We used a machine-learned model to estimate what the named method would give for every value below; these are not calculations or measurements. Some random noise has been added.

The surrogate r2SCAN+rVV10 number for the relaxed work of adhesion of Ir(111) on MoB<sub>2</sub>(01-12) with hydrogen at a coverage of 0.29 ML where the two meet (remark: this method has passed no lab check, and failed one on pairs that react) is 2.9 J/m².
For the Cu–Se complex (Cuᵢ–Se_{Si}) in zinc-blende Si₀.₅Ge₀.₅ (ordered alloy structure), the binding energy (neutral defects, positive = bound) expected from surrogate DFT-HSE06 is 0.3 eV.
For substitutional carbon on the Si site where TiN meets Si(001) (remark: an idealized interface), the interfacial segregation energy at the surrogate DFT-r2SCAN level of theory is about -0.67 eV.
Method: surrogate DFT-r2SCAN; property: segregation energy (best interface site versus semiconductor bulk, negative values favour pile-up); structure: interstitial lithium at the junction of Bi and Ge(111) (remark: an idealized interface); value: about -0.6 eV.
The predicted binding energy of the complex (positive if bound) for neutral defects for the Pt–Sc complex (Pt_i–Sc_i) in zinc-blende gallium antimonide (F-43m), using surrogate DFT-HSE06, is 1.1 eV.
Note that the surrogate DFT-r2SCAN interface segregation energy (lowest-energy interface site minus semiconductor bulk site) for the Cr_i defect at the junction of Pt<sub>3</sub>Si and SiGe(001) (remark: an idealized interface) is -1.9 eV.
Surrogate DFT-r2SCAN puts the segregation energy per dopant atom for vanadium at an interstitial site at the Sr/Ge(111) interface (remark: an idealized interface) at about -1.6 eV.
System: MoB<sub>2</sub>(10-14) coated with Ag(001), with boron at 11.4 atoms per nm² at the boundary (remark: this method has passed no lab check, and failed one on pairs that react); functional: surrogate r2SCAN+rVV10; work of separation: about 2.2 J/m².
The surrogate DFT-r2SCAN best-site segregation energy for an interstitial chromium atom at the plane of contact between MoAl<sub>5</sub> and Ge(111) (remark: an idealized interface) is about -3.2 eV.
Within surrogate DFT-r2SCAN, the relaxed work of separation for AlF<sub>3</sub>(10-10) covered first with fluorine at an areal density of 4.2 nm^-2 and then with Ga(010) (remark: not checked against measurements) comes to about 0.1 J/m².
Note that the surrogate r2SCAN+rVV10 work of adhesion (energy per area to part the interface into relaxed surfaces, leaving the impurity where the energy is lower) for TiN(001) on NbB(010) with 9.6 atoms of chlorine per square nanometre where the two meet (remark: this method has passed no lab check, and failed one on pairs that react) is 0.78 J/m².
The value we adopt for the surrogate DFT-r2SCAN relaxed adhesion energy (work per area to split the interface, minimized over which surface keeps the impurity) of MoN(10-10) covered first with 3.1 atoms/nm² of boron and then with Ta(110) (remark: not checked against measurements) is 3.9 J/m².
The surrogate r2SCAN+rVV10 value of the film-substrate work of separation (including relaxation, with the impurity remaining on the surface where it is more stable) for La(001) on Nb<sub>2</sub>C(01-11) with fluorine at an areal density of 3.8 nm^-2 between them (remark: this method has passed no lab check, and failed one on pairs that react) is 2.3 J/m².
The surrogate DFT-r2SCAN value of the segregation energy (energy change on moving the dopant from inside the semiconductor to its most stable interface site) for an extra sulfur atom between lattice sites at the junction of Pd<sub>3</sub>P (relaxed from COD 1539070) and SiGe(001) (remark: an idealized interface) is -3.2 eV.
Note on a complex of rhenium at the molybdenum position and interstitial zirconium (Re_Mo–Zrᵢ) in molybdenite (MoS₂) (No. 194): complex binding energy (neutral pair from neutral constituents, energy cost of separating the pair) with surrogate DFT-HSE06 is about 0.95 eV.
